Estimated by a model fitted to DFT

BN in F-43m, Ga on N's site next to O on N's site / ML-estimated HSE06 / complex binding energy (positive if bound) for Fermi energy at mid-gap: 0.91 eV